# Predictions of a model fitted to DFT for materials that may not exist

In$_{0.3125}$Ga$_{0.6875}$As/AlAs heterostructure grown on In$_{0.875}$Al$_{0.125}$P(001); ML-HSE06 with spin–orbit coupling (remark: this method failed a lab check); conduction-band offset (AlAs minus In$_{0.3125}$Ga$_{0.6875}$As) 0.54 eV
In0.0625Ga0.9375N/In0.125Al0.75Ga0.125N on ZnO(0001); ML-HSE06 with spin–orbit coupling (remark: this method failed a lab check); conduction-band offset (In$_{0.125}$Al$_{0.75}$Ga$_{0.125}$N minus In$_{0.0625}$Ga$_{0.9375}$N) 0.67 eV
InAs$_{0.8125}$P$_{0.1875}$/Al$_{0.125}$Ga$_{0.875}$Sb heterostructure grown on InAs(001); ML-HSE06 with spin–orbit coupling (remark: this method failed a lab check); conduction-band offset (Al$_{0.125}$Ga$_{0.875}$Sb minus InAs$_{0.8125}$P$_{0.1875}$) 0.90 eV
In$_{0.375}$Al$_{0.375}$Ga$_{0.25}$As$_{0.625}$P$_{0.375}$/AlAs$_{0.5}$P$_{0.5}$ heterostructure grown on In$_{0.75}$Al$_{0.25}$As(001); ML-HSE06 with spin–orbit coupling (remark: this method failed a lab check); conduction-band offset (AlAs$_{0.5}$P$_{0.5}$ minus In$_{0.375}$Al$_{0.375}$Ga$_{0.25}$As$_{0.625}$P$_{0.375}$) -0.10 eV
MgS/Mg$_{0.25}$Zn$_{0.75}$O heterostructure grown on GaN(10$\bar{1}$0); ML-HSE06 with spin–orbit coupling (remark: this method failed a lab check); conduction-band offset (Mg$_{0.25}$Zn$_{0.75}$O minus MgS) -0.81 eV
In$_{0.375}$Ga$_{0.625}$As/In$_{0.25}$Ga$_{0.75}$As$_{0.25}$Sb$_{0.75}$ heterostructure grown on InAs(001); ML-HSE06 with spin–orbit coupling (remark: this method failed a lab check); conduction-band offset (In$_{0.25}$Ga$_{0.75}$As$_{0.25}$Sb$_{0.75}$ minus In$_{0.375}$Ga$_{0.625}$As) 0.49 eV
In0.75Ga0.25As/In0.625Ga0.375As0.1875P0.8125 on InP(001); ML-HSE06 with spin–orbit coupling (remark: this method failed a lab check); conduction-band offset (In$_{0.625}$Ga$_{0.375}$As$_{0.1875}$P$_{0.8125}$ minus In$_{0.75}$Ga$_{0.25}$As) 0.44 eV
Al$_{0.3125}$Ga$_{0.6875}$As$_{0.375}$Sb$_{0.625}$/In$_{0.6875}$Al$_{0.1875}$Ga$_{0.125}$As$_{0.8125}$Sb$_{0.1875}$ heterostructure grown on InAs(001); ML-HSE06 with spin–orbit coupling (remark: this method failed a lab check); conduction-band offset (In$_{0.6875}$Al$_{0.1875}$Ga$_{0.125}$As$_{0.8125}$Sb$_{0.1875}$ minus Al$_{0.3125}$Ga$_{0.6875}$As$_{0.375}$Sb$_{0.625}$) -0.56 eV
Si$_{0.46875}$Ge$_{0.53125}$/InAs$_{0.5}$P$_{0.5}$ heterostructure grown on Si$_{0.5}$Ge$_{0.5}$(110); ML-HSE06 with spin–orbit coupling (remark: this method failed a lab check); conduction-band offset (InAs$_{0.5}$P$_{0.5}$ minus Si$_{0.46875}$Ge$_{0.53125}$) -0.31 eV
In0.375Ga0.625P0.125Sb0.875/In0.25Al0.75As on InP(110); ML-HSE06 with spin–orbit coupling (remark: this method failed a lab check); conduction-band offset (In$_{0.25}$Al$_{0.75}$As minus In$_{0.375}$Ga$_{0.625}$P$_{0.125}$Sb$_{0.875}$) 0.25 eV
Si0.09375Ge0.90625/In0.0625Al0.875Ga0.0625As0.8125Sb0.1875 on Si0.5Ge0.5(001); ML-HSE06 with spin–orbit coupling (remark: this method failed a lab check); conduction-band offset (In$_{0.0625}$Al$_{0.875}$Ga$_{0.0625}$As$_{0.8125}$Sb$_{0.1875}$ minus Si$_{0.09375}$Ge$_{0.90625}$) -0.16 eV
In$_{0.3125}$Al$_{0.6875}$N/Mg$_{0.25}$Cd$_{0.125}$Zn$_{0.625}$O heterostructure grown on GaN(10$\bar{1}$0); ML-HSE06 with spin–orbit coupling (remark: this method failed a lab check); conduction-band offset (Mg$_{0.25}$Cd$_{0.125}$Zn$_{0.625}$O minus In$_{0.3125}$Al$_{0.6875}$N) -0.17 eV
MgTe/CdS$_{0.1875}$Se$_{0.3125}$Te$_{0.5}$ heterostructure grown on Hg$_{0.625}$Zn$_{0.375}$Te(001); ML-HSE06 with spin–orbit coupling (remark: this method failed a lab check); conduction-band offset (CdS$_{0.1875}$Se$_{0.3125}$Te$_{0.5}$ minus MgTe) -1.47 eV
In$_{0.1875}$Al$_{0.8125}$As$_{0.1875}$Sb$_{0.8125}$/Al$_{0.875}$Ga$_{0.125}$Sb heterostructure grown on GaSb(001); ML-HSE06 with spin–orbit coupling (remark: this method failed a lab check); conduction-band offset (Al$_{0.875}$Ga$_{0.125}$Sb minus In$_{0.1875}$Al$_{0.8125}$As$_{0.1875}$Sb$_{0.8125}$) 0.01 eV
Ge/Si$_{0.875}$Ge$_{0.125}$ heterostructure grown on In$_{0.6875}$Al$_{0.3125}$P(110); ML-HSE06 with spin–orbit coupling (remark: this method failed a lab check); conduction-band offset (Si$_{0.875}$Ge$_{0.125}$ minus Ge) -0.22 eV
In$_{0.5}$Ga$_{0.5}$As/Zn$_{0.9375}$Mg$_{0.0625}$Se heterostructure grown on InP(001); ML-HSE06 with spin–orbit coupling (remark: this method failed a lab check); conduction-band offset (Zn$_{0.9375}$Mg$_{0.0625}$Se minus In$_{0.5}$Ga$_{0.5}$As) 0.58 eV